However they are worded, all statements below give machine-learned estimates of the named method's results, not calculations or measurements. Some random noise has been added.

The ML-predicted HSE06 result for the binding energy (cost of moving the two defects far apart, all species neutral) of the Au interstitial directly beside Ag at an interstitial site in Al2O3 (C2/m) is about 2.7 eV.
The ML-predicted HSE06 prediction for the binding energy (cost of moving the two defects far apart, all species neutral) of the nearest-neighbour pair of As substituting for Ge and a single Ni interstitial in rutile GeO2 is 0.5 eV.
The ML-predicted HSE06 value of the pair stabilization energy (energy saved by combining two neutral defects into a neutral complex) for substitutional Sb on the Al site and the Cl interstitial side by side in α-Al2O3 is 5.8 eV.
Modelling a single As atom replacing O paired with the Ru_Hf substitutional defect at nearest-neighbour distance in monoclinic HfO2 with ML-predicted HSE06, one finds that the neutral-state binding energy is 2.8 eV.
When a pair of adjacent defects in bulk hexagonal BN comprising one Li atom in place of a host B atom and the O-on-N substitution is treated with ML-predicted HSE06, the pair stabilization energy (energy saved by combining two neutral defects into a neutral complex) is about 6.1 eV.
The ML-predicted HSE06 result for the defect-defect binding energy of a single Zn atom replacing Cu and an interstitial vanadium atom in adjacent positions in the Cu2O (Pn-3m) lattice (remark: all defects neutral) is 1.0 eV.
Next is a single Ag interstitial next to the vanadium-on-Si substitution in ZrSiO4 (I41/amd), where ML-predicted HSE06 puts the neutral complex binding energy at 0.6 eV.
We report the ML-predicted HSE06 pair binding energy (neutral charge states, negative if unbound) for the nearest-neighbour configuration of Cl occupying one As site and one Al atom in an interstitial position in zinc-blende BAs as 1.8 eV.
